Machine-learning estimates, not calculations

At the ML-predicted r2SCAN+rVV10 level, the InGaAs2(001) [zincblende (100)]/PrOCl(001) interface shows an ideal work of separation (W_sep) of 0.46 J m⁻².
According to ML-predicted r2SCAN+rVV10, the B-ended VB2(0001)/Y(0001) interface (remark: this method has passed no lab check, and failed one on pairs that react) has a separation work of 4.74 J m⁻².
At the ML-predicted r2SCAN+rVV10 level, the Ti3AlC(100)/In(101) interface shows an ideal work of separation (W_sep) of 2.21 J m⁻².
At the ML-predicted r2SCAN+rVV10 level, the TaO2(100)/hexagonal GaN(11-20) interface (remark: this method failed a lab check: work of separation) shows an ideal work of separation (W_sep) of 1.23 J m⁻².